Machine-learning estimates for known or invented materials (not first-principles results):

1. Ca2B4O7 (space group P-1), neutral boron vacancy defect, boron chemical potential at its upper limit: ML-r2SCAN defect formation energy 2.66 eV
2. Er2Os (space group Pnma), neutral osmium vacancy defect, osmium chemical potential at its upper limit: ML-r2SCAN defect formation energy 1.23 eV
3. CsCeSe2 (space group P63/mmc), neutral Ce vacancy, Ce-rich: ML-r²SCAN+rVV10 defect formation energy 5.53 eV
4. Ba2BiPtO6 (space group Fm-3m), neutral bismuth vacancy defect, bismuth chemical potential at its upper limit: ML-r2SCAN defect formation energy 3.71 eV
5. Ba7Fe5Ge2O20 (space group R-3m), neutral oxygen vacancy defect, oxygen chemical potential at its upper limit: ML-r2SCAN defect formation energy 0.79 eV
6. Mg3Pt5 (space group P-6m2), neutral Pt vacancy, Pt-rich: ML-r2SCAN defect formation energy 1.02 eV
7. Ba7In2Se9 (space group P312), neutral selenium vacancy defect, selenium chemical potential at its upper limit: ML-r²SCAN+rVV10 defect formation energy 3.00 eV
8. bismuth oxysulfide (space group I4/mmm), neutral bismuth vacancy defect, bismuth chemical potential at its upper limit: ML-r2SCAN defect formation energy 3.93 eV
9. Sn5Te4 (space group I4/m), neutral tin vacancy defect, tin chemical potential at its upper limit: ML-r2SCAN defect formation energy -0.09 eV
10. Sc4Pt15Zr (space group P4/mmm), neutral scandium vacancy defect, scandium chemical potential at its upper limit: ML-r2SCAN defect formation energy 5.25 eV
11. Y6Ag2Zn (space group Immm), neutral Zn vacancy, Zn-rich: ML-r2SCAN defect formation energy 1.63 eV
12. FeIn (space group C2/c), neutral iron vacancy defect, iron chemical potential at its upper limit: ML-r2SCAN defect formation energy 0.48 eV
13. La2Cr10Ag5Bi3O40 (space group P1), neutral oxygen vacancy defect, oxygen chemical potential at its upper limit: ML-r2SCAN defect formation energy 2.30 eV
14. VCoSi (space group Pnma), neutral silicon vacancy defect, silicon chemical potential at its upper limit: ML-r2SCAN defect formation energy 4.27 eV
15. SmInO3 (space group P63cm), neutral samarium vacancy defect, samarium chemical potential at its upper limit: ML-r2SCAN defect formation energy 14.34 eV
16. BeCd3S4 (space group P-43m), neutral sulfur vacancy defect, sulfur chemical potential at its upper limit: ML-r2SCAN defect formation energy 2.74 eV
17. CaPt2S3 (space group P-3m1), neutral S vacancy, S-rich: ML-r²SCAN+rVV10 defect formation energy 2.87 eV
18. TiWC2 (space group P4/mmm), neutral tungsten vacancy defect, tungsten chemical potential at its upper limit: ML-r2SCAN defect formation energy 1.59 eV
19. BaPd5Ag7 (space group Imm2), neutral palladium vacancy defect, palladium chemical potential at its upper limit: ML-r2SCAN defect formation energy 0.82 eV
20. Fe3Ni4Al (space group I4/mmm), neutral Ni vacancy, Ni-rich: ML-r2SCAN defect formation energy 1.76 eV
21. Nb2W3 (space group Cmcm), neutral tungsten vacancy defect, tungsten chemical potential at its upper limit: ML-r2SCAN defect formation energy 3.55 eV
22. ZFO (space group I41/a), neutral iron vacancy defect, iron chemical potential at its upper limit: ML-r²SCAN+U defect formation energy 7.06 eV
23. TiIn8 (space group C2/m), neutral indium vacancy defect, indium chemical potential at its upper limit: ML-r2SCAN defect formation energy 0.33 eV
24. Ti5WB6 (space group C2/m), neutral boron vacancy defect, boron chemical potential at its upper limit: ML-r2SCAN defect formation energy 2.94 eV